{"compound": "orthorhombic NaP4N7", "space_group": "No. 31", "method": "ML-r2SCAN", "mean electron mass [electron masses]": 1.08}
{"compound": "trigonal RbTiO(AsO4)", "space_group": "No. 154", "method": "ML-r2SCAN", "mean electron mass [electron masses]": 2.61}
{"compound": "monoclinic C14Sr12Cl3N5Os", "space_group": "No. 15", "method": "ML-r2SCAN+rVV10", "mean electron mass [electron masses]": 1.40}
{"compound": "orthorhombic Li6MgSe4", "space_group": "No. 47", "method": "ML-r2SCAN+rVV10", "mean electron mass [electron masses]": 0.35}
{"compound": "monoclinic Cd3AsI2Br", "space_group": "No. 6", "method": "ML-HSE06 with spin-orbit coupling where it matters", "mean electron mass [electron masses]": 0.194}
{"compound": "Na4Y2U3MoN11", "space_group": "C2/m", "method": "ML-r2SCAN", "mean electron mass [electron masses]": 6.3}
{"compound": "monoclinic TlH2PO4", "space_group": "No. 7", "method": "ML-r2SCAN", "mean electron mass [electron masses]": 1.00}
{"compound": "SrCaZn2F8", "space_group": "Cmmm", "method": "ML-r2SCAN", "mean electron mass [electron masses]": 0.55}
{"compound": "Cu2FeO2(BiO3)", "space_group": "P21/c", "method": "ML-r2SCAN+U", "mean electron mass [electron masses]": 7.3}
{"compound": "Cs4Mn3F10", "space_group": "I4/mmm", "method": "ML-r2SCAN+U", "mean electron mass [electron masses]": 0.48}
{"compound": "triclinic CsKYLuCr4O16", "space_group": "No. 2", "method": "ML-r2SCAN", "mean electron mass [electron masses]": 5.9}
{"compound": "triclinic C14H14IN3Cl3Se", "space_group": "No. 2", "method": "ML-r2SCAN+rVV10", "mean electron mass [electron masses]": 6.6}
{"compound": "orthorhombic MnFe2Br6O2", "space_group": "No. 62", "method": "ML-r2SCAN+U+rVV10", "mean electron mass [electron masses]": 7.4}
{"compound": "monoclinic CsAg2Er3Se6", "space_group": "No. 12", "method": "ML-r2SCAN+rVV10", "mean electron mass [electron masses]": 0.61}
{"compound": "monoclinic RbKIn2Cl4", "space_group": "No. 10", "method": "ML-r2SCAN+rVV10", "mean electron mass [electron masses]": 0.54}
{"compound": "rhombohedral BaAlBO4", "space_group": "No. 146", "method": "ML-r2SCAN", "mean electron mass [electron masses]": 0.52}
{"compound": "CaLaAuO3", "space_group": "Cmcm", "method": "ML-r2SCAN+rVV10", "mean electron mass [electron masses]": 0.89}
{"compound": "trigonal Cs2MoF5", "space_group": "No. 158", "method": "ML-r2SCAN+U", "mean electron mass [electron masses]": 0.73}
{"compound": "orthorhombic Sr2Bi2O5", "space_group": "No. 62", "method": "ML-HSE06 with spin-orbit coupling where it matters, over all directions", "mean electron mass [electron masses]": 0.80}
{"compound": "orthorhombic SrZrN2", "space_group": "No. 62", "method": "ML-r2SCAN", "mean electron mass [electron masses]": 0.52}
{"compound": "monoclinic PbIBrCl2", "space_group": "No. 12", "method": "ML-r2SCAN+rVV10", "mean electron mass [electron masses]": 0.86}
{"compound": "orthorhombic Rb8Sb2S", "space_group": "No. 71", "method": "ML-r2SCAN+rVV10", "mean electron mass [electron masses]": 0.207}
{"compound": "monoclinic K4HgZnGe2", "space_group": "No. 12", "method": "ML-r2SCAN", "mean electron mass [electron masses]": 0.65}
{"compound": "triclinic Si2H27C18S4N3O7", "space_group": "No. 2", "method": "ML-r2SCAN+rVV10", "mean electron mass [electron masses]": 9.3}
{"compound": "ScSO4", "space_group": "Pc", "method": "ML-r2SCAN", "mean electron mass [electron masses]": 4.6}
{"compound": "Ag2Pb3NpS6", "space_group": "C2/m", "method": "ML-r2SCAN+rVV10", "mean electron mass [electron masses]": 8.0}
{"compound": "monoclinic Er2TiGeS5", "space_group": "No. 5", "method": "ML-r2SCAN", "mean electron mass [electron masses]": 1.32}
{"compound": "triclinic O10H16N6S", "space_group": "No. 2", "method": "ML-r2SCAN+rVV10", "mean electron mass [electron masses]": 7.3}
{"compound": "Ra6Bi2O11", "space_group": "I-4", "method": "ML-r2SCAN", "mean electron mass [electron masses]": 0.48}
{"compound": "ScIn3S6", "space_group": "R3", "method": "ML-r2SCAN", "mean electron mass [electron masses]": 0.43}
{"compound": "orthorhombic Al7Ta16AsO48", "space_group": "No. 69", "method": "ML-r2SCAN", "mean electron mass [electron masses]": 1.85}
{"compound": "Nd(OH)2Br", "space_group": "P21/m", "method": "ML-r2SCAN", "mean electron mass [electron masses]": 0.91}